Values estimated by a neural network for known or invented materials

Crystal & Space group & Method & Conduction-band effective mass [m_0] \\
\hline
Sr5Cu2N4 & P4/ncc & ML-r²SCAN & 0.7 \\
Cd2TeSe & P-4m2 & ML-HSE06 with spin-orbit coupling where it matters, over all directions & 0.11 \\
hexagonal LuRb₃Si₂O₇ & #194 & ML-r²SCAN & 0.5 \\
orthorhombic Ag₂Ba₂Te₃ & #63 & ML-r²SCAN & 0.5 \\
triclinic Sn₅SrSbO₁₁ & #1 & ML-r²SCAN & 1.3 \\
Rb2AsCl5 & P-62m & ML-r2SCAN+rVV10 & 1.2 \\
Cs2PtO3 & C2/c & ML-r²SCAN & 13 \\
tetragonal TaLiF₆ & #102 & ML-r2SCAN+U & 19 \\
orthorhombic BrO₂ & #61 & ML-r2SCAN+rVV10 & 1.2 \\
triclinic LaBaSbO₅ & #2 & ML-r²SCAN & 0.5 \\
tetragonal B₁₀H₂₁C₉N₆ & #123 & ML-r2SCAN+rVV10 & 3 \\
monoclinic Al₅P₃S₃ & #5 & ML-r²SCAN & 0.4 \\
LiNdGeS4 & Pbcn & ML-r²SCAN & 0.9 \\
BaTiV(CO4)3 & Cc & ML-r2SCAN+U & 4 \\
Tl4Te2WSe2O18 & P321 & ML-r2SCAN+rVV10 & 0.9 \\